ML-r2SCAN gives Ba₄BiSb₃O₁₂ (Im-3m) a cohesive energy of 4.8 eV/atom. ML-r2SCAN gives Cs₂RbBaBiZrSe₃ (P2₁/c) a cohesive energy of 3.6 eV/atom. ML-r2SCAN+rVV10 gives Sr₃Pt₂Bi₃ (Cmcm) a cohesive energy of 4.1 eV/atom. ML-r2SCAN+rVV10 predicts that KRb₆Np₄TlSe₁₂ (C2/m) has a cohesive energy of 4.0 eV/atom. ML-r2SCAN+rVV10 gives Sr₄MnPt₃Se₈F₄ (P4/mmm) a cohesive energy of 4.7 eV/atom. ML-r2SCAN predicts that CeMg₂₅Sc₉Pt₁₆ (P2₁/m) has a cohesive energy of 4.2 eV/atom. ML-r2SCAN predicts that EuY₂Ga₄ (Immm) has a cohesive energy of 3.8 eV/atom. ML-r2SCAN gives La2Rh3Ge (R-3m) a cohesive energy of 5.5 eV/atom. ML-r2SCAN gives Ca₄AlBOs₂O₁₂ (Fm-3m) a cohesive energy of 5.9 eV/atom. ML-r2SCAN predicts that TlInPd₅Au (P4/mmm) has a cohesive energy of 3.8 eV/atom. ML-r2SCAN gives RuPdSi₄ (P2₁/c) a cohesive energy of 5.2 eV/atom. ML-r2SCAN predicts that K₂CaAs₂O₇ (P2₁/c) has a cohesive energy of 4.5 eV/atom. ML-r2SCAN predicts that Na₃Cr₂SiSn₃O₁₂ (Pmc2₁) has a cohesive energy of 5.0 eV/atom. ML-r2SCAN+rVV10 predicts that Na₂GaBr₃ (Immm) has a cohesive energy of 3.0 eV/atom. ML-r2SCAN predicts that LaAl (P63/mmc) has a cohesive energy of 4.2 eV/atom. ML-r2SCAN+rVV10 predicts that Te8Ir3Pd4Au3 (R-3) has a cohesive energy of 4.2 eV/atom.